Compound; Method; Remark; Result
interface between a-Y0.7Nd0.3O1.5 and Ge; ML-r2SCAN with hybrid band edges; "a learned potential made the glass; this method failed a lab check; 4f levels left out"; CBO (Y0.7Nd0.3O1.5 minus Ge) 2.50 eV
interface between a-Ti0.8Y0.2O1.9 and GaN; ML-r2SCAN with hybrid band edges; "a learned potential made the glass; this method failed a lab check"; CBO (Ti0.8Y0.2O1.9 minus GaN) 0.74 eV
interface between a-Ga0.7La0.3O1.5 and GaN; ML-r2SCAN with hybrid band edges; "a learned potential made the glass; this method failed a lab check"; CBO (Ga0.7La0.3O1.5 minus GaN) 0.96 eV
interface between a-Sc0.5Si0.5O1.07N0.46 and 1L WSe2; ML-r2SCAN with hybrid band edges; "a learned potential made the glass; this method failed a lab check"; CBO (Sc0.5Si0.5O1.07N0.46 minus WSe2) 1.59 eV
interface between a-Y0.8Si0.2S1.6 and Si; ML-r2SCAN with hybrid band edges; "a learned potential made the glass; this method failed a lab check"; CBO (Y0.8Si0.2S1.6 minus Si) 1.35 eV
interface between a-Ba0.9Lu0.1O1.05 and 4H-SiC; ML-r2SCAN with hybrid band edges; "a learned potential made the glass; this method failed a lab check"; CBO (Ba0.9Lu0.1O1.05 minus 4H-SiC) -0.49 eV
interface between a-AlN and GaSb; ML-r2SCAN with hybrid band edges; "a learned potential made the glass; this method failed a lab check"; CBO (AlN minus GaSb) 1.36 eV
amorphous Be0.6Dy0.4O0.87N0.22 on GaN; ML-r2SCAN with hybrid band edges; "a learned potential made the glass; this method failed a lab check; 4f levels left out"; CBO (Be0.6Dy0.4O0.87N0.22 minus GaN) 1.64 eV
interface between a-Ni0.8Ti0.2O1.2 and GaN; ML-r2SCAN with hybrid band edges; "a learned potential made the glass; this method failed a lab check"; CBO (Ni0.8Ti0.2O1.2 minus GaN) 1.22 eV
amorphous Al2Sr2O5 on monolayer MoS2; ML-r2SCAN with hybrid band edges; "a learned potential made the glass; this method failed a lab check"; CBO (Al2Sr2O5 minus MoS2) 3.45 eV
interface between a-Ga0.7Sn0.3O1.65 and Si; ML-r2SCAN with hybrid band edges; "a learned potential made the glass; this method failed a lab check"; CBO (Ga0.7Sn0.3O1.65 minus Si) -1.00 eV
interface between a-Mg0.8Si0.2O1.2 and 1L MoSe2; ML-r2SCAN with hybrid band edges; "a learned potential made the glass; this method failed a lab check"; CBO (Mg0.8Si0.2O1.2 minus MoSe2) 2.74 eV
interface between a-Lu0.6Al0.4O0.91N0.39 and 4H-SiC; ML-r2SCAN with hybrid band edges; "a learned potential made the glass; this method failed a lab check"; CBO (Lu0.6Al0.4O0.91N0.39 minus 4H-SiC) 0.16 eV
interface between a-La0.9N0.1O1.5 and 3C-SiC; ML-r2SCAN with hybrid band edges; "a learned potential made the glass; this method failed a lab check"; CBO (La0.9N0.1O1.5 minus 3C-SiC) 2.54 eV
interface between a-Y0.7Dy0.3O1.5 and InAs; ML-r2SCAN with hybrid band edges; "a learned potential made the glass; this method failed a lab check; 4f levels left out"; CBO (Y0.7Dy0.3O1.5 minus InAs) 3.09 eV
interface between a-Sc0.9V0.1O1.6 and GaN; ML-r2SCAN with hybrid band edges; "a learned potential made the glass; this method failed a lab check"; CBO (Sc0.9V0.1O1.6 minus GaN) 1.36 eV
interface between a-Zn0.9Ti0.1O1.1 and 4H-SiC; ML-r2SCAN with hybrid band edges; "a learned potential made the glass; this method failed a lab check"; CBO (Zn0.9Ti0.1O1.1 minus 4H-SiC) -1.60 eV
interface between a-Tm0.8Ti0.2O1.6 and 1L MoTe2; ML-r2SCAN with hybrid band edges; "a learned potential made the glass; this method failed a lab check; 4f levels left out"; CBO (Tm0.8Ti0.2O1.6 minus MoTe2) 2.30 eV
interface between a-TaO2.14N0.24 and SiGe3; ML-r2SCAN with hybrid band edges; "a learned potential made the glass; this method failed a lab check"; CBO (Ta1O2.14N0.24 minus SiGe3) 1.04 eV
amorphous P0.7Ta0.3O1.8 on GaN; ML-r2SCAN with hybrid band edges; "a learned potential made the glass; this method failed a lab check"; CBO (P0.7Ta0.3O1.8 minus GaN) 2.96 eV
interface between a-Ru0.8Ho0.2O1.9 and InAs; ML-r2SCAN with hybrid band edges; "a learned potential made the glass; this method failed a lab check; 4f levels left out"; CBO (Ru0.8Ho0.2O1.9 minus InAs) 1.81 eV
amorphous Ta0.6Si0.4O2.3 on monolayer MoS2; ML-r2SCAN with hybrid band edges; "a learned potential made the glass; this method failed a lab check"; CBO (Ta0.6Si0.4O2.3 minus MoS2) 1.33 eV
interface between a-Sc2Hf2O7 and 4H-SiC; ML-r2SCAN with hybrid band edges; "a learned potential made the glass; this method failed a lab check"; CBO (Sc2Hf2O7 minus 4H-SiC) 0.73 eV
interface between a-Tb0.7Ga0.3O0.91N0.39 and GaN; ML-r2SCAN with hybrid band edges; "a learned potential made the glass; this method failed a lab check; 4f levels left out"; CBO (Tb0.7Ga0.3O0.91N0.39 minus GaN) 0.84 eV